Approximate values: calculated results with some random noise added.

In this work, the CBO (In0.875Al0.125As0.875P0.125 relative to GaAs0.25Sb0.75) for the GaAs1−xSbx (x = 0.75)/In0.875Al0.125As0.875P0.125 heterojunction grown on InAs0.625P0.375(001) at the approximate HSE06 + spin-orbit coupling level is about -0.5 eV.
The value we adopt for the approximate HSE06 + spin-orbit coupling CBO (In0.875Al0.125As relative to GaAs0.125Sb0.875) of the GaAs1−xSbx (x = 0.875)/InxAl1−xAs (x = 0.875) heterojunction grown on GaAs0.125Sb0.875(001) is -0.49 eV.
Our approximate HSE06 + spin-orbit coupling estimate of the CBO (Zn0.3125Cd0.6875S0.4375Se0.5625 relative to In0.25Al0.75P0.4375Sb0.5625) for the In0.25Al0.75P0.4375Sb0.5625/Zn0.3125Cd0.6875S0.4375Se0.5625 heterojunction grown on In0.625Ga0.375As(110) (remark: this method failed a lab check: barrier for electrons) is -0.77 eV.
Estimated CBO (Ba0.5Sr0.5TiO3 relative to LaScO3) for the LaScO3/BaxSr1−xTiO3 (x = 0.5) heterojunction grown on Ba0.5Sr0.5TiO3(001) (remark: this method failed a lab check: barrier for electrons) (approximate dielectric-dependent hybrid + spin-orbit coupling): -2.91 eV.
In the approximate dielectric-dependent hybrid + spin-orbit coupling description of the LaGaxSc1−xO3 (x = 0.75)/KxNa1−xTaO3 (x = 0.5) heterojunction grown on SrTiO3(001) (remark: this method failed a lab check: barrier for electrons), the CBO (K0.5Na0.5TaO3 relative to LaGa0.75Sc0.25O3) is about -2.83 eV.
Approximate HSE06 + spin-orbit coupling puts the CBO (GaP relative to Al0.8125Ga0.1875P) for the AlxGa1−xP (x = 0.8125)/GaP heterojunction grown on Al0.375Ga0.625P(001) at about 0.47 eV.
For the AlAs1−xPx (x = 0.1875)/InxGa1−xP (x = 0.625) heterojunction grown on GaAs(001), approximate HSE06 + spin-orbit coupling gives the CBO (In0.625Ga0.375P relative to AlAs0.8125P0.1875) as about -0.09 eV.
Here the CBO (In0.3125Ga0.6875As0.8125P0.1875 relative to In0.6875Al0.3125P) for the InxAl1−xP (x = 0.6875)/In0.3125Ga0.6875As0.8125P0.1875 heterojunction grown on InP(001) is given by approximate HSE06 + spin-orbit coupling as about -0.71 eV.
The approximate dielectric-dependent hybrid + spin-orbit coupling result for the CBO (β-Ga2O3 relative to β-Al1.5Ga0.5O3) of β-Al1.5Ga0.5O3/β-Ga2O3 on β-Al0.75Ga1.25O3(001) is about -1.43 eV.
For the CBO (In0.375Al0.5625Ga0.0625P relative to GaAs0.9375P0.0625) of the GaAs1−xPx (x = 0.0625)/In0.375Al0.5625Ga0.0625P heterojunction grown on GaP0.6875Sb0.3125(001), approximate HSE06 + spin-orbit coupling yields about 0.1 eV.
